Estimated by a model fitted to DFT

crystal & space group & case & functional & result \\
\hline
ZnO (zinc oxide) & - & Sc_Zn–In_Zn complex & ML-HSE06 & binding energy for Fermi level at the valence band maximum (isolated defects minus complex) -0.45 eV \\
cubic Y2O3 & Ia-3 & C on Y's site next to interstitial Na & ML-predicted HSE06 & binding energy for C_Y[-3] + Na_i[+1] -> (C_Y–Na_i)[-2] (isolated defects minus complex) 2 eV \\
Si & - & Mn_i–Cr_i complex & ML-HSE06 & binding energy for neutral defects (isolated defects minus complex) 0.93 eV \\
β-SiC & - & Y_C–B_C complex & estimated HSE06 & binding energy for B_C[-1] + Y_C[0] -> (B_C–Y_C)[-1] (isolated defects minus complex) 0.61 eV \\
InP (indium phosphide) & - & Mn_In–As_In complex & estimated HSE06 & binding energy for As_In[0] + Mn_In[-1] -> (As_In–Mn_In)[-1] (isolated defects minus complex) 0.11 eV \\
bixbyite In2O3 & Ia-3 & F on O's site next to interstitial Mn & estimated HSE06 & binding energy for F_O[+1] + Mn_i[0] -> (F_O–Mn_i)[+1] (isolated defects minus complex) 0.08 eV \\
diamond (C) & - & Li_C–Cr_C complex & estimated HSE06 & binding energy for Fermi level at the valence band maximum (isolated defects minus complex) 4.29 eV \\
hexagonal GeO2 & - & Mo_Ge–Cd_Ge complex & estimated HSE06 & binding energy for Cd_Ge[-2] + Mo_Ge[0] -> (Cd_Ge–Mo_Ge)[-2] (isolated defects minus complex) 0.35 eV \\
zinc-blende GaP & F-43m & vacancy of Ga next to interstitial K & surrogate HSE06 & binding energy for V_Ga[0] + K_i[+1] -> (V_Ga–K_i)[+1] (isolated defects minus complex) 0.53 eV \\
alpha-BeO & - & V_Be–Zr_Be complex & estimated HSE06 & binding energy for Zr_Be[-2] + V_Be[-2] -> (Zr_Be–V_Be)[-4] (isolated defects minus complex) -0.85 eV \\
Ge & - & Ni_i–Si_Ge complex & ML-HSE06 & binding energy for Si_Ge[0] + Ni_i[0] -> (Si_Ge–Ni_i)[0] (isolated defects minus complex) 0.1 eV \\
β-Ga2O3 & C2/m, No. 12 & Cd_Ga–Al_Ga complex & ML-predicted HSE06 & binding energy for Al_Ga[0] + Cd_Ga[0] -> (Al_Ga–Cd_Ga)[0] (isolated defects minus complex) 0.07 eV \\
AlN (aluminum nitride) & - & V_N–Sb_Al complex & ML-HSE06 & binding energy for Sb_Al[+2] + V_N[+1] -> (Sb_Al–V_N)[+3] (isolated defects minus complex) -0.04 eV \\
zircon-type HfSiO4 & - & Cl_i–Fe_Si complex & surrogate HSE06 & binding energy for neutral defects (isolated defects minus complex) 2.91 eV \\
α-Al2O3 & R-3c, No. 167 & Li_Al–Ge_Al complex & ML-predicted HSE06 & binding energy for neutral defects (isolated defects minus complex) 5.53 eV \\
monoclinic ZrO2 & - & F_i–K_Zr complex & estimated HSE06 & binding energy for Fermi level in the middle of the gap (isolated defects minus complex) 0.32 eV \\
β-Si3N4 & - & Ge_Si–Fe_Si complex & ML-HSE06 & binding energy for Fe_Si[+1] + Ge_Si[0] -> (Fe_Si–Ge_Si)[+1] (isolated defects minus complex) 0 eV \\
monoclinic HfO2 & - & Ti_Hf–P_O complex & surrogate HSE06 & binding energy for P_O[+7] + Ti_Hf[0] -> (P_O–Ti_Hf)[+7] (isolated defects minus complex) 1.13 eV \\
MgO (magnesium oxide) & - & Zr_Mg–Ti_Mg complex & surrogate HSE06 & binding energy for Fermi level at the conduction band minimum (isolated defects minus complex) 0.56 eV \\
cubic BAs & F-43m & Y on B's site next to interstitial Cu & surrogate HSE06 & binding energy for neutral defects (isolated defects minus complex) 0.38 eV \\
hexagonal BN & - & Cu_i–Sn_B complex & surrogate HSE06 & binding energy for neutral defects (isolated defects minus complex) 3.14 eV \\
GaAs (gallium arsenide) & - & Y_Ga–Si_Ga complex & ML-estimated HSE06 & binding energy for neutral defects (isolated defects minus complex) 0.08 eV \\
zinc-blende Si0.5Ge0.5 & - & As_Si–Ag_Si complex, modeled as an ordered alloy & ML-estimated HSE06 & binding energy for Ag_Si[-1] + As_Si[+1] -> (Ag_Si–As_Si)[0] (isolated defects minus complex) 0.39 eV \\
tetragonal rutile SnO2 & - & Te_O–C_O complex & estimated HSE06 & binding energy for C_O[0] + Te_O[0] -> (C_O–Te_O)[0] (isolated defects minus complex) 1.58 eV \\
α-quartz SiO2 & P3221 & F on O's site next to P on O's site & surrogate HSE06 & binding energy for neutral defects (isolated defects minus complex) 4.31 eV \\
anatase TiO2 & I41/amd, No. 141 & Li_i–F_O complex & surrogate HSE06 & binding energy for Fermi level in the middle of the gap (isolated defects minus complex) -0.1 eV \\
2H-MoS2 & - & Li_Mo–Cl_S complex & ML-predicted HSE06 & binding energy for Cl_S[+1] + Li_Mo[-1] -> (Cl_S–Li_Mo)[0] (isolated defects minus complex) 1.61 eV \\
ZnTe (zinc telluride) & - & V_Zn–V_Te complex & estimated HSE06 & binding energy for V_Te[+2] + V_Zn[-2] -> (V_Te–V_Zn)[0] (isolated defects minus complex) 1.7 eV \\
tetragonal SrTiO3 & - & Cl_i–Fe_Ti complex & estimated HSE06 & binding energy for neutral defects (isolated defects minus complex) 1.14 eV \\
2H-WSe2 & P63/mmc, No. 194 & Na_W–Al_W complex & surrogate HSE06 & binding energy for Al_W[-2] + Na_W[-1] -> (Al_W–Na_W)[-3] (isolated defects minus complex) 0.46 eV \\